Source of all values: a machine-learned model estimating the named method's output, not calculations or measurements. Some random noise has been added.

For Os (0001) bonded to C54-type TiSi2 (010) with chromium at an areal density of 4.9 nm^-2 in between (remark: not checked against measurements), the ML-estimated DFT (r2SCAN) relaxed work of separation (impurity left on the energetically preferred surface) is about 4.60 J m-2.
Next is TiN (110) coated with Ag (001), with magnesium impurities at 4.0e14 cm⁻² at the boundary (remark: not checked against measurements), where ML-estimated DFT (r2SCAN) puts the relaxed work of separation (impurity left on the energetically preferred surface) at 1.8 J m-2.
Modelling Co (0001) deposited over 5.2e14 atoms/cm² of oxygen on Li3PO4 (110) (remark: not checked against measurements) with ML-estimated DFT (r2SCAN), one finds that the relaxed interfacial work of separation is about 0.25 J m-2.
In ML-estimated DFT (r2SCAN), the work of separation associated with the Zn (0001)/C-terminated WC (0001) interface after the addition of an amount of oxygen equivalent to 0.56 ML (remark: not checked against measurements) is 1.88 J m-2.
Method: ML-estimated r2SCAN+rVV10; property: work of separation (relaxed, with the impurity staying on whichever surface gives the lower energy); structure: the Pt (111)/ZnO (11-20) interface with 2/3 ML of sulfur (remark: this method failed a lab check: a work of adhesion's change between two substrates); value: about 0.27 J m-2.
